Estimated by a model fitted to DFT

Migration of interstitial Mn in SiC (P63mc) (4H, charge +1) was studied in surrogate r2SCAN, where its migration barrier equals 3.25 eV.

Within ML-predicted r2SCAN, the +6 state of Cr(i) in rutile TiO2 is found to have a kinetic barrier to long-range diffusion of 0.87 eV.

Mobile interstitial Ru carrying total charge +4 in BeO (wurtzite) was studied in surrogate r2SCAN, where its migration enthalpy equals 3.03 eV.

Interstitially diffusing N [+1] in rhombohedral LaAlO3 was studied in ML-r2SCAN, where its energy barrier for diffusion (excluding formation) equals 1.97 eV.

Within ML-r2SCAN, interstitial In carrying total charge +3 in polar orthorhombic HfO2 is found to have a migration barrier of 2.02 eV.

Interstitially diffusing S carrying total charge +2 in Si2N2O (Cmc21) (orthorhombic) was studied in ML-estimated HSE06, where its migration barrier equals 1.08 eV.

Within ML-estimated r2SCAN, interstitially diffusing Bi in the +1 charge state in SiGe, ordered as zinc blende (the real alloy is random) is found to have a migration barrier of 1.37 eV.

Interstitial vanadium diffusion in fluorite-type calcium difluoride (Fm-3m) (q=+2) was studied in ML-estimated r2SCAN meta-GGA, where its migration barrier equals 2.27 eV.

Interstitial Fe diffusion in GaAs (F-43m) (zinc-blende, charge 0) was studied in ML-predicted r2SCAN, where its migration enthalpy equals 0.52 eV.

Cr atom at an interstitial site in the +1 charge state in AlN (P63mc) (wurtzite) was studied in estimated HSE06, where its hopping barrier for long-range diffusion equals 2.13 eV.

Within surrogate r2SCAN, vanadium interstitial migration in SnO₂ (P4₂/mnm, no. 136) (rutile, net charge +5) is found to have a migration barrier of 0.74 eV.

Si-site Co with an adjacent Si vacancy with charge 0 in silicon was studied in ML-estimated r2SCAN, where its migration barrier equals 1.19 eV.

The +3 state of Co_int in LiTaO3 (R3c) (rhombohedral) was studied in surrogate HSE06, where its hopping barrier for long-range diffusion equals 2.48 eV.

Vanadium migration by the vacancy mechanism in ZrN (Fm-3m) (rock-salt, on Zr's site, paired with a vacancy of Zr) was studied in estimated r2SCAN, where its migration barrier equals 3.84 eV.

Within ML-predicted r2SCAN, interstitial Ge atoms in the +1 charge state in InP (F-43m) (zinc-blende) is found to have a migration enthalpy of 0.93 eV.

Within estimated HSE06, Hf atom at an interstitial site carrying total charge +1 in ZnTe (zinc-blende) is found to have a hopping barrier for long-range diffusion of 1.7 eV.

Si_P–V_P pair in the -2 charge state in zinc-blende GaP was studied in ML-estimated r2SCAN, where its migration enthalpy equals 2.89 eV.

Within ML-estimated HSE06, migration of interstitial Cr in Al2O3 (R-3c) (corundum, charge +2) is found to have a long-range migration barrier of 3.72 eV.

Interstitial N atoms in the +5 charge state in Ga2O3 (β-phase) was studied in ML-r2SCAN, where its migration barrier equals 1.68 eV.

Br on the Ni site paired with a Ni vacancy in NiSi2 (Fm-3m) (fluorite-type) was studied in ML-estimated r2SCAN, where its migration enthalpy equals 3.04 eV.

Within surrogate HSE06, I atom at an interstitial site carrying total charge -1 in La2O3 (hexagonal) is found to have an energy barrier for diffusion (excluding formation) of 0.86 eV.

The interstitial Si atom, q = -2 in diamond was studied in ML-estimated r2SCAN, where its migration enthalpy equals 4.53 eV.

Within ML-predicted r2SCAN, interstitial W atoms in charge state +3 in InGaAs2 (P-4m2) (ordered zinc-blende) is found to have a migration barrier of 1.27 eV.

C hopping via vacancies in Sc2O3 (Ia-3) (bixbyite, on O's site, paired with a vacancy of O, charge -2) was studied in ML-HSE06, where its long-range migration barrier equals 3.05 eV.